Values estimated by a neural network for materials that may not exist (not calculations).

Calculations on tetragonal BaHfN2 (001) covered by orthorhombic YGe3 (010) with ML-r²SCAN+rVV10 (remark: this method failed a lab check) yield an ideal work of separation of 1.41 J/m^2.
Calculations on R-3m Sb(0001) on Fm-3m PoO2(111) with ML-r²SCAN+rVV10 (remark: this method failed a lab check) yield an ideal work of separation of 0.37 J/m^2.
With ML-r²SCAN+rVV10, we obtain for rock-salt KI (100) covered by anti-Ruddlesden–Popper Ca4Bi2O (001) (remark: this method failed a lab check) an ideal work of separation of 0.42 J/m^2.
With ML-r²SCAN+rVV10, we obtain for columbite MgNb2O6 (110) covered by cubic SrSe (100) (remark: this method failed a lab check) an ideal work of separation of 0.68 J/m^2.